Surrogate-model predictions (not simulated directly):

Calculations on 1L-PbI2 in contact with Ru (11-20) with ML-r2SCAN+rVV10 with HSE06 band edges (remark: this method failed a lab check) yield a φBn of 0.65 eV. With ML-r2SCAN+rVV10 with HSE06 band edges, we obtain for 1L-SnSe in contact with Mo (110) (remark: this method failed a lab check) a φBn of 0.70 eV. Calculations on 1L-PtTe2 in contact with PtTe with ML-r2SCAN+rVV10 with HSE06 band edges (remark: this method failed a lab check) yield a φBn of 0.79 eV. Calculations on 1L-MoSe2 in contact with Pb (111) with ML-r2SCAN+rVV10 with HSE06 band edges (remark: this method failed a lab check) yield a φBn of 0.48 eV.